A fitted model's guesses for materials that may not exist

We ran ML-r²SCAN+rVV10 on the (11-21) surface of Cr6SbSe5 in P-62m and found that its surface energy per unit area is 0.8 J m⁻².
When the (110) surface plane of ZnGeSe₂ in No. 6 is calculated with ML-r²SCAN+rVV10, the surface energy per unit area is 0.4 J m⁻².
We ran ML-DFT (r2SCAN) on the (001) surface plane of Ca₅Pb₄ in No. 64 and found that its surface energy per unit area is 0.6 J m⁻².
When the (10-10) surface of Ti4Pd3 in R-3 is calculated with ML-DFT (r2SCAN), the surface energy per unit area is 1.9 J m⁻².